* Cs2FrInSb2 (Ibam): ML-r²SCAN+rVV10 predicted band gap with SOC 0.83 eV
* Cd2OSe (Cmc21), at 300 K: ML-r2SCAN wavenumber below which vibrational modes carry 50% of the heat current 36.1 1/cm